According to ML-r2SCAN, Rb2Sr6Si6O11 in Pnma (at 300 K) has a κ_L (isotopically pure) of 1.38 W/(m·K).

At the ML-r2SCAN level, Ga₆Ba₅O₁₄ in Cmc2₁, no. 36 (temperature: 300) shows an average LTC at 300 K excluding isotope scattering, from r2SCAN Boltzmann transport calculations of 1.79 W/(m·K).

At the ML-r2SCAN level, Li3Ga(BO3)2 in P-1 (at 300 K) shows a κ_L (isotopically pure) of 5.2 W/(m·K).

According to ML-r2SCAN, tetragonal CoMg₂H₅ has an average LTC at 300 K excluding isotope scattering, from r2SCAN Boltzmann transport calculations of 8.2 W/(m·K).

At the ML-r2SCAN level, Be₂SrAs₂ in Amm2, no. 38 shows an average LTC at 300 K excluding isotope scattering, from r2SCAN Boltzmann transport calculations of 8.0 W/(m·K).

According to ML-r²SCAN+rVV10, RbTlSnS3 in Cmcm (at 300 K) has a κ_L (isotopically pure) of 0.67 W/(m·K).

At the ML-r²SCAN+rVV10 level, AuPSe in Pca2₁, no. 29 (calculated at 300 K) shows a κ_L (isotopically pure) of 13.0 W/(m·K).

According to ML-r2SCAN, Sr₃SeS₂ in Cc, no. 9 (calculated at 300 K) has a κ_L (isotopically pure) of 3.12 W/(m·K).

At the ML-r2SCAN level, Co₈Y₇O₂₄ in Cm, no. 8 (temperature: 300) shows an average LTC at 300 K excluding isotope scattering, from r2SCAN Boltzmann transport calculations of 10.0 W/(m·K).

According to ML-r²SCAN+rVV10, ZnSc2S4 in I422 (at 300 K) has a κ_L (isotopically pure) of 6.9 W/(m·K).

According to ML-r2SCAN, B₄PbW₂O₁₂ in R3, no. 146 has an average LTC at 300 K excluding isotope scattering, from r2SCAN Boltzmann transport calculations of 2.81 W/(m·K).

According to ML-r2SCAN, ErHO in P2₁/c, no. 14 has an average LTC at 300 K excluding isotope scattering, from r2SCAN Boltzmann transport calculations of 21.8 W/(m·K).

At the ML-r2SCAN level, C₁₀H₉Cl₂NO₃ in P2₁, no. 4 (calculated at 300 K) shows a κ_L (isotopically pure) of 1.25 W/(m·K).

At the ML-r²SCAN+D4 level, GeSiS in R3̄m, no. 166 (temperature: 300) shows an average LTC at 300 K excluding isotope scattering, from r2SCAN Boltzmann transport calculations of 26.2 W/(m·K).

At the ML-r2SCAN level, LiSiGeIO₈ in P312, no. 149 (calculated at 300 K) shows a κ_L (isotopically pure) of 10.1 W/(m·K).

At the ML-r²SCAN+rVV10 level, K4Tl8La4SeS11 in Pm (temperature: 300) shows an average LTC at 300 K excluding isotope scattering, from r2SCAN Boltzmann transport calculations of 0.64 W/(m·K).

According to ML-r2SCAN, PdRhTi₂Li₂Si₂ in I4̄2d, no. 122 (temperature: 300) has an average LTC at 300 K excluding isotope scattering, from r2SCAN Boltzmann transport calculations of 9.8 W/(m·K).

At the ML-r²SCAN+rVV10 level, AlHg₂CsS₄ in I222, no. 23 (calculated at 300 K) shows a κ_L (isotopically pure) of 0.78 W/(m·K).

At the ML-r²SCAN+U level, FeMn₃Na₃F₁₇ in Pnn2, no. 34 (calculated at 300 K) shows a κ_L (isotopically pure) of 1.03 W/(m·K).

At the ML-r²SCAN+U level, ZrMn₂Ba₃O₉ in P6₃/mmc, no. 194 (calculated at 300 K) shows a κ_L (isotopically pure) of 6.3 W/(m·K).

At the ML-r2SCAN level, Sn₃Ni₂As₆O₁₉ in P6̄2c, no. 190 (calculated at 300 K) shows a κ_L (isotopically pure) of 1.56 W/(m·K).

According to ML-r2SCAN, LaCsSiO₄ in P2₁2₁2₁, no. 19 has an average LTC at 300 K excluding isotope scattering, from r2SCAN Boltzmann transport calculations of 1.54 W/(m·K).

According to ML-r²SCAN+U, FeBe₂Ti₄SiTe₂O₁₅ in P2₁/m, no. 11 (calculated at 300 K) has a κ_L (isotopically pure) of 5.8 W/(m·K).

At the ML-r²SCAN+rVV10 level, SnPa₂Rb₈Te₁₂ in P4₂/mmc, no. 131 (calculated at 300 K) shows a κ_L (isotopically pure) of 0.43 W/(m·K).

According to ML-r2SCAN, Y₃BC₃ in P6₃/m, no. 176 (calculated at 300 K) has a κ_L (isotopically pure) of 11.8 W/(m·K).

According to ML-r²SCAN+rVV10, PbLiKSe₂ in C2/m, no. 12 (temperature: 300) has an average LTC at 300 K excluding isotope scattering, from r2SCAN Boltzmann transport calculations of 0.96 W/(m·K).

At the ML-r2SCAN level, IrPTe in Pbca, no. 61 (temperature: 300) shows an average LTC at 300 K excluding isotope scattering, from r2SCAN Boltzmann transport calculations of 26.7 W/(m·K).

According to ML-r²SCAN+rVV10, Na2Tl2SiTe4Se2 in C2/c (at 300 K) has a κ_L (isotopically pure) of 0.251 W/(m·K).

At the ML-r2SCAN level, KCrTe2 in R-3m (at 300 K) shows a κ_L (isotopically pure) of 4.3 W/(m·K).

According to ML-r²SCAN+rVV10, CaAs₂Se₄ in R3̄m, no. 166 (calculated at 300 K) has a κ_L (isotopically pure) of 2.04 W/(m·K).

According to ML-r2SCAN, Al₃Lu₂PrBa₃O₁₂ in P2₁2₁2₁, no. 19 has an average LTC at 300 K excluding isotope scattering, from r2SCAN Boltzmann transport calculations of 1.75 W/(m·K).

According to ML-r²SCAN+U, MoMgF₆ in R3̄, no. 148 (calculated at 300 K) has a κ_L (isotopically pure) of 4.9 W/(m·K).